Estimates for ideal, clean interfaces

At the estimated r²SCAN+rVV10 level, tetragonal LaCuOSe (100)/tetragonal CdAs2 (110) shows a work of separation of 0.8 J/m².

At the estimated r²SCAN+rVV10 level, monoclinic Ba2ZnO3 (001)/cubic AlAs (100) shows a work of separation of 1.48 J/m².

At the estimated r²SCAN+rVV10 level, cubic CeO2 (111)/orthorhombic BaAu2P4 (001) shows a work of separation of 0.97 J/m².

At the estimated r²SCAN+rVV10 level, B27-TiB (001)/hexagonal HfB2 (10-11) shows a work of separation of 3.97 J/m².

At the estimated r²SCAN+rVV10 level, cubic DyH2 (111)/cubic CaO (100) (remark: this method failed a lab check: work of separation) shows a work of separation of 0.56 J/m².

At the estimated r²SCAN+rVV10 level, bcc Li (110)/tetragonal Hf3Si2 (110) shows a work of separation of 2.16 J/m².

According to estimated r²SCAN+rVV10, α-Ti3SiC2 (0001)/cubic AlAs (110) (remark: this method failed a lab check: work of separation) has a work of separation of 2.84 J/m².

At the estimated r²SCAN+rVV10 level, bcc Ta (110)/CsCl-type YbPd (111) shows a work of separation of 3.58 J/m².

According to estimated r²SCAN+rVV10, Pm-3m VIr3(111) on C2/c SrAl4O7(100) (remark: this method failed a lab check: work of separation) has a work of separation of 1.3 J/m².

According to estimated r²SCAN+rVV10, C49 ZrSi2 (021)/L10 MnPt (110) has a work of separation of 3.38 J/m².

At the estimated r²SCAN+rVV10 level, spinel ZnCr2O4 (100)/rhombohedral LiRhO2 (10-14) shows a work of separation of 2.02 J/m².

According to estimated r²SCAN+rVV10, tetragonal MoO2 (100)/rhombohedral Ni3C (11-23) has a work of separation of 1.86 J/m².